# Approximate values from a learned model (not first-principles results)

1. Be$_3$N$_6$Ti$_2$W (Cm, no. 8): ML-DFT-HSE06 estimated bandgap 1.02 eV